Values estimated by a neural network for materials that may not exist:

Th2AlC (space group P6_3/mmc), V_Th (q = 0) center, Th-rich / ML-r2SCAN meta-GGA / formation enthalpy 3.13 eV
Ba6ZrO8 (space group Fm-3m), V_Zr (q = 0) center, Zr-rich / ML-r2SCAN meta-GGA / formation enthalpy 15.12 eV
Mg2CoTeO6 (space group P21/c), neutral Mg vacancy, Mg-rich / ML-r²SCAN+U / formation enthalpy 8.21 eV
Ag2MgSnTe4 (space group I-42m), V_Ag (q = 0) center, Ag-rich / ML-r2SCAN meta-GGA / formation enthalpy 0.45 eV
Fe3RhO6 (space group Ia-3), neutral O vacancy, O-rich / ML-r2SCAN meta-GGA / formation enthalpy 3.54 eV
ScGeSe3 (space group P-31m), neutral Se vacancy, Se-rich / ML-r²SCAN+rVV10 / formation enthalpy 2.09 eV
Ba2FeO3 (space group Immm), V_O (q = 0) center, O-rich / ML-r2SCAN meta-GGA / formation enthalpy 4.71 eV
Sc4NiRh2 (space group R-3m), V_Ni (q = 0) center, Ni-rich / ML-r2SCAN meta-GGA / formation enthalpy 1.06 eV
CaCo (space group R-3m), neutral Ca vacancy, Ca-rich / ML-r2SCAN meta-GGA / formation enthalpy 1.79 eV
ScMn4V6FePd2 (space group Fm-3m), neutral Sc vacancy, Sc-rich / ML-r2SCAN meta-GGA / formation enthalpy 2.59 eV
Sb2As3 (space group P4mm), V_As (q = 0) center, As-rich / ML-r2SCAN meta-GGA / formation enthalpy 0.67 eV
V10In9Cu5 (space group I4/mcm), neutral V vacancy, V-rich / ML-r2SCAN meta-GGA / formation enthalpy 0.98 eV
Na3C7H2 (space group P321), V_C (q = 0) center, C-rich / ML-r2SCAN meta-GGA / formation enthalpy 2.83 eV
NaV3S6 (space group P-31m), Vac_S (q = 0) center, S-rich / ML-r2SCAN meta-GGA / formation enthalpy 1.51 eV
Sr2ScSn3O6 (space group I4mm), V_O (q = 0) center, O-rich / ML-r2SCAN meta-GGA / formation enthalpy 4.23 eV
GeAs4Se8 (space group F-43m), V_Ge (q = 0) center, Ge-rich / ML-r²SCAN+rVV10 / formation enthalpy 1.57 eV
Zn3Zr2TiN6 (space group Pna21), neutral N vacancy, N-rich / ML-r2SCAN meta-GGA / formation enthalpy 3.27 eV
Y2MnBBi (space group Cmce), V_Mn (q = 0) center, Mn-rich / ML-r2SCAN meta-GGA / formation enthalpy 1.40 eV
MgCr3O6 (space group R3), neutral O vacancy, O-rich / ML-r2SCAN meta-GGA / formation enthalpy 4.52 eV
Ba2Cu5F14 (space group C2/c), neutral Ba vacancy, Ba-rich / ML-r2SCAN meta-GGA / formation enthalpy 11.26 eV
dihafnium nitride (space group P-31m), V_N (q = 0) center, N-rich / ML-r2SCAN meta-GGA / formation enthalpy 4.15 eV
Ba3CaRhO6 (space group R-3c), V_O (q = 0) center, O-rich / ML-r2SCAN meta-GGA / formation enthalpy 3.54 eV
MgPd9Bi2 (space group P4/mmm), V_Pd (q = 0) center, Pd-rich / ML-r2SCAN meta-GGA / formation enthalpy 0.69 eV
Li2Ba2UO2S4 (space group P-1), V_Li (q = 0) center, Li-rich / ML-r2SCAN meta-GGA / formation enthalpy 3.70 eV